Properties predicted by machine learning:

ML-HSEsol gives SiHgGe9P14 [P1, No. 1] (remark: without LO-TO splitting) a top zone-centre optical mode of 477 cm-1. ML-r²SCAN gives C16H6O8Zn2 [C2/c, No. 15] (remark: without LO-TO splitting) a top zone-centre optical mode of 3177 cm-1. ML-r2SCAN+rVV10 gives Ba3YScTe6 [R-3c, No. 167] (remark: without LO-TO splitting) a top zone-centre optical mode of 211 cm-1. ML-r²SCAN predicts that AgAu6Sn [Immm, No. 71] (remark: without LO-TO splitting) has a top zone-centre optical mode of 151 cm-1. ML-r2SCAN+rVV10 predicts that P3BiS6 [Pmc21] (remark: without LO-TO splitting) has a top zone-centre optical mode of 540 cm-1. ML-r²SCAN gives Cu2Cr3SiSe8 [R-3m] (remark: without LO-TO splitting) a top zone-centre optical mode of 326 cm-1. ML-r²SCAN predicts that Rb3Lu(BO3)2 [P-3m1, No. 164] (remark: without LO-TO splitting) has a top zone-centre optical mode of 1300 cm-1. ML-r²SCAN predicts that Na2TaO3 [P-3m1] (remark: without LO-TO splitting) has a top zone-centre optical mode of 678 cm-1. ML-r²SCAN gives SrLuInS3 [Cmcm, No. 63] (remark: without LO-TO splitting) a top zone-centre optical mode of 296 cm-1. ML-r2SCAN+U predicts that Ti6Ga2Te3O22 [Cm, No. 8] (remark: without LO-TO splitting) has a top zone-centre optical mode of 868 cm-1. ML-r2SCAN+U gives Zn3MnIn8O16 [P-4m2, No. 115] (remark: without LO-TO splitting) a top zone-centre optical mode of 609 cm-1. ML-r2SCAN+rVV10 predicts that TiNiBi2 [R-3m, No. 166] (remark: without LO-TO splitting) has a top zone-centre optical mode of 244 cm-1. ML-r2SCAN+U gives NiMoO4 [P-3m1] (remark: without LO-TO splitting) a top zone-centre optical mode of 970 cm-1. ML-r2SCAN+rVV10 gives Ge7F16 [Cc, No. 9] (remark: without LO-TO splitting) a top zone-centre optical mode of 637 cm-1. ML-r2SCAN+U predicts that CuNi2AsO6 [P1, No. 1] (remark: without LO-TO splitting) has a top zone-centre optical mode of 695 cm-1. ML-r²SCAN gives Ca2LaSbO6 [P21, No. 4] (remark: without LO-TO splitting) a top zone-centre optical mode of 689 cm-1.